Machine-learning estimates for real and hypothetical materials.

## Cu₂MgCa₂ in Cmmm, #65
ML-DFT (r2SCAN) results
absorption cross section per particle volume (C_abs/V) for a small sphere immersed in water, 400 to 700 nm: 38.0 μm²/μm³

## Pt₃Pd₃Zr₂Y₈ in R-3m, #166
ML-DFT (r2SCAN) results
absorption cross section per particle volume (C_abs/V) for a small sphere immersed in water, 400 to 700 nm: 23.2 μm²/μm³

## AlCu₃Te₄ in P-43m, #215
ML-DFT (r2SCAN) results
absorption cross section per particle volume (C_abs/V) for a small sphere immersed in water, 400 to 700 nm: 6.50 μm²/μm³

## Sr6Mg7In5Cu4 in Fm-3m
ML-DFT (r2SCAN) results
absorption cross section per particle volume (C_abs/V) for a small sphere immersed in water, 400 to 700 nm: 20.6 μm²/μm³